Surrogate-model predictions

ML-predicted HSE06 hybrid DFT predicts that S interstitial migration in 3C-silicon carbide (F-43m) (doubly negative) has a migration barrier of 1.94 eV.

ML-predicted r2SCAN meta-GGA predicts that As interstitial migration in polar orthorhombic hafnia (Pca21) (triply positive) has a migration barrier of 2.13 eV.

ML-estimated HSE06 hybrid DFT gives Sb interstitial migration in tetragonal zirconium dioxide (P42/nmc) (net charge +5) a migration barrier of 2.84 eV.

ML-estimated r2SCAN meta-GGA predicts that Al interstitial migration in β-gallium(III) oxide (C2/m) (singly positive) has a migration barrier of 1.13 eV.

ML-r2SCAN meta-GGA gives vacancy-assisted diffusion of substitutional I on Ti sites in hcp titanium (P63/mmc) a migration barrier of 0.86 eV.

estimated r2SCAN meta-GGA gives Cr interstitial migration in zinc(II) oxide (doubly positive) a migration barrier of 0.92 eV.

ML-predicted HSE06 hybrid DFT predicts that Sb migration by the interstitial mechanism in HfSiO4 (I41/amd) (zircon-type, charge 0) has a migration barrier of 0.47 eV.

ML-r2SCAN meta-GGA predicts that Mg migration by the vacancy mechanism in Ge (Fd-3m) (diamond-cubic, on Ge's site, paired with a vacancy of Ge, charge -1) has a migration barrier of 1.17 eV.